Machine-learning estimates, not calculations

{"compound": "film of LiTl(100) on Nb₃Te(100)", "method": "ML-predicted r2SCAN+rVV10", "work of interfacial separation [J/m^2]": 2.1}
{"compound": "film of AlF₃(112̄0) on orthorhombic perovskite BaTiO₃(010)", "method": "ML-predicted r2SCAN+rVV10", "work of interfacial separation [J/m^2]": 1.43}
{"compound": "Pmn21 Ag3PS4(100) on Pnma BiF3(010)", "method": "ML-predicted r2SCAN+rVV10", "work of interfacial separation [J/m^2]": 0.36}
{"compound": "Fm-3m BaSe(100) on I4/mmm CaO2(001)", "method": "ML-predicted r2SCAN+rVV10", "work of interfacial separation [J/m^2]": 0.6}
{"compound": "film of TiN(100) on ZrNi₃(101̄0)", "method": "ML-predicted r2SCAN+rVV10", "work of interfacial separation [J/m^2]": 2.62}
{"compound": "film of Al(110) on NaTmS₂(101̄4)", "method": "ML-predicted r2SCAN+rVV10", "remark": "this method failed a lab check: work of separation", "work of interfacial separation [J/m^2]": 0.96}
{"compound": "R-3m Bi2Te3(0001) on R-3m Ca2PI(0001)", "method": "ML-predicted r2SCAN+rVV10", "work of interfacial separation [J/m^2]": 0.16}
{"compound": "film of ScAl₃(111) on AuBr(001)", "method": "ML-predicted r2SCAN+rVV10", "remark": "this method failed a lab check: work of separation", "work of interfacial separation [J/m^2]": 0.54}
{"compound": "Cmcm SrSn(001) on Pnma InSbS3(001)", "method": "ML-predicted r2SCAN+rVV10", "remark": "this method failed a lab check: work of separation", "work of interfacial separation [J/m^2]": 0.77}
{"compound": "I4/mmm Y2BiO2(001) on P63/mmc Mg(0001)", "method": "ML-predicted r2SCAN+rVV10", "work of interfacial separation [J/m^2]": 1.66}
{"compound": "film of NdMg₂(100) on LaCuOS(001)", "method": "ML-predicted r2SCAN+rVV10", "remark": "this method failed a lab check: work of separation", "work of interfacial separation [J/m^2]": 2.13}
{"compound": "film of TiGe₂(001) on Ba₃As₂O₈(0001)", "method": "ML-predicted r2SCAN+rVV10", "remark": "this method failed a lab check: work of separation", "work of interfacial separation [J/m^2]": 0.48}
{"compound": "film of LuMg(100) on NiSi(001)", "method": "ML-predicted r2SCAN+rVV10", "work of interfacial separation [J/m^2]": 3.74}
{"compound": "film of SrPd₅(101̄0) on BeO₂H₂(011)", "method": "ML-predicted r2SCAN+rVV10", "remark": "this method failed a lab check: work of separation", "work of interfacial separation [J/m^2]": 0.65}
{"compound": "film of Ta(110) on ScNi₂(100)", "method": "ML-predicted r2SCAN+rVV10", "work of interfacial separation [J/m^2]": 4.27}
{"compound": "Fm-3m Co2MnGe(110) on Fddd Sc2Se3(001)", "method": "ML-predicted r2SCAN+rVV10", "remark": "this method failed a lab check: work of separation", "work of interfacial separation [J/m^2]": 1.48}
{"compound": "film of PrScO₃(100) on BAs(110)", "method": "ML-predicted r2SCAN+rVV10", "work of interfacial separation [J/m^2]": 1.7}
{"compound": "film of Bi₂Al₄O₉(100) on CuAlS₂(101)", "method": "ML-predicted r2SCAN+rVV10", "work of interfacial separation [J/m^2]": 0.75}
{"compound": "film of MoP(101̄1) on Ti(101̄0)", "method": "ML-predicted r2SCAN+rVV10", "work of interfacial separation [J/m^2]": 4.73}
{"compound": "P21/m Ir4Si5(001) on P-3m1 PtTe2(0001)", "method": "ML-predicted r2SCAN+rVV10", "work of interfacial separation [J/m^2]": 1.1}
{"compound": "film of TaMoN(001) on B₄C(010)", "method": "ML-predicted r2SCAN+rVV10", "remark": "this method failed a lab check: work of separation", "work of interfacial separation [J/m^2]": 2.12}
{"compound": "film of VN(100) on RuB₂(110)", "method": "ML-predicted r2SCAN+rVV10", "work of interfacial separation [J/m^2]": 1.98}
{"compound": "film of LaCuO₃(101̄4) on Re(101̄1)", "method": "ML-predicted r2SCAN+rVV10", "work of interfacial separation [J/m^2]": 4.39}
{"compound": "film of PtGe₂(101) on YCuS₂(100)", "method": "ML-predicted r2SCAN+rVV10", "remark": "this method failed a lab check: work of separation", "work of interfacial separation [J/m^2]": 0.83}
{"compound": "film of Nb₆C₅(021) on tetragonal PbTiO₃(100)", "method": "ML-predicted r2SCAN+rVV10", "remark": "this method failed a lab check: work of separation", "work of interfacial separation [J/m^2]": 2.05}
{"compound": "film of AuSn(0001) on Cu₃Ge(100)", "method": "ML-predicted r2SCAN+rVV10", "work of interfacial separation [J/m^2]": 1.76}
{"compound": "film of MgH₂(110) on rhombohedral GeTe(112̄0)", "method": "ML-predicted r2SCAN+rVV10", "work of interfacial separation [J/m^2]": 0.39}
{"compound": "Pnma BaI2(001) on R-3m Ba3Nb2O8(0001)", "method": "ML-predicted r2SCAN+rVV10", "work of interfacial separation [J/m^2]": 0.57}
{"compound": "film of Ti₂AlN(101̄0) on BaZnOS(110)", "method": "ML-predicted r2SCAN+rVV10", "remark": "this method failed a lab check: work of separation", "work of interfacial separation [J/m^2]": 1.88}
{"compound": "film of Zr₂Si(211) on hexagonal CdSe(101̄0)", "method": "ML-predicted r2SCAN+rVV10", "remark": "this method failed a lab check: work of separation", "work of interfacial separation [J/m^2]": 1.66}
{"compound": "film of PtGe₂(010) on InF₃(011̄2)", "method": "ML-predicted r2SCAN+rVV10", "remark": "this method failed a lab check: work of separation", "work of interfacial separation [J/m^2]": 0.82}
{"compound": "film of Pt(111) on ZrPtGe(001)", "method": "ML-predicted r2SCAN+rVV10", "work of interfacial separation [J/m^2]": 4.08}